Task: estimate the ML-DFT-r2SCAN result for Al2 Ga1 O6 Sn2 Te1 in Cm, monoclinic.
Answer: bulk modulus B_0 68 GPa